Rough figures, taken from calculations and perturbed at random

A silicon–vacancy defect pair (SiHf–VHf) in o-hafnia in Pca2₁, orthorhombic was studied in approximate HSE06 hybrid DFT (remark: the host may rearrange around Si_Hf–v_Hf(-2); Si_Hf–v_Hf(-4) may not be converged), where its transition level above valence band (-2/-4) equals 1.79 eV.